{"compound": "non-crystalline Se₅₆As₃₃Ag₁₁", "method": "ML-r2SCAN+rVV10", "remark": "a learned potential made the glass", "E [GPa]": 21.2}
{"compound": "ScGa2 on Ge(001)", "method": "ML-r2SCAN with HSE06 band edges", "remark": "this method failed a lab check", "n-type Schottky barrier [eV]": 0.28}